Estimates, from a fitted model

# ML-estimated bulk modulus K [GPa]; ML-estimated volume per atom V₀ [Å³]
AgEuNb 63, 23.7
Mg2CaKF7 (space group Fd-3m) 71, 13.10
VZrO4 (space group P2/c) 210, 10.61
AlCr4Mg6 (space group Cmmm) 64, 17.77
Cs5H7(Mo2O9)2 (space group P-1) 20, 16.48
Dy2SrAl1.2Ga0.8O7 170, 11.77
Ba3Ho3As3WO18 80, 14.92
PtPd8Tl2Ni 170, 15.36
SnLiAs3Se5S 27, 24.4
Mg2Hf (space group P63/mmc) 63, 22.1
YRu0.25Os3.75P12 190, 15.31
Fe0.89Mn0.11 140, 12.05
ZrAlW 160, 17.81
PtInLaS5 72, 21.5
Nb2Ho2K6S11 30, 26.5
Mn2EuS5 54, 19.84
NiCsAsO4 47, 16.91
TiBi 72, 23.6
TbIn7Pt2 (space group I4/mmm) 80, 22.5
MnCaF6 20, 14.63
LaFeAsO0.9F0.1 90, 17.75
Si0.8Ge0.2C (space group F-43m) 220, 10.61
Co0.03Ru0.97 320, 13.56
La0.2Gd0.8H1.9 72, 13.13
VPd 190, 14.08
Co23O6 170, 10.85
Ni3Ga6SO15 150, 10.94
Ba2HoO4 100, 18.00
IrCoFe 210, 12.80
Tm0.17As1.83S3 18, 23.7
V2O 220, 10.82
Zr2.86N3.23O0.77 220, 11.61